Crystal; Method; Remark; Result
CaZrO3/Ba0.5Pb0.5TiO3 heterojunction grown on BaSnO3(001); an ML model of a dielectric-dependent hybrid + spin-orbit coupling; this method failed a lab check; CBO (Ba0.5Pb0.5TiO3 − CaZrO3) -2.2 eV
BiScO3/SrTiO3 heterojunction grown on KTaO3(001); an ML model of a dielectric-dependent hybrid + spin-orbit coupling; this method failed a lab check; CBO (SrTiO3 − BiScO3) -0.7 eV